At the ML-r2SCAN+rVV10 with HSE06 band edges level, I4/mmm CaO2(001) on Fm-3m MgSe(100) shows a conduction offset (film less substrate) of 0.8 eV. According to ML-r2SCAN+rVV10 with HSE06 band edges, a GaN(0001)A (P63mc)/Ca2HfO4(010) (Pbam) junction has a conduction offset (film less substrate) of -1.4 eV.